Estimated by a model fitted to DFT

Compound	Theory	Work of separation [J/m²]
W (100) [Im-3m] on MoGe2 (001) [Pnma]	ML-r2SCAN+rVV10	5.13
P63/mmc Ru(10-11) on Pm-3m SrHg(110)	ML-r2SCAN+rVV10	2.6